{"formula": "YFe4Al (1 1 0)", "sg": "F-43m, #216", "xc": "ML-DFT-r2SCAN", "surface energy [J m-2]": 1.66}
{"formula": "Ga0.3125In0.6875P/AlP0.75As0.25 interface, (001) orientation, at the in-plane lattice constant of GaAs0.75P0.25", "xc": "ML-HSE06 with spin–orbit coupling", "remark": "this method failed a lab check", "hole barrier from In0.6875Ga0.3125P into AlAs0.25P0.75 [eV]": 0.49}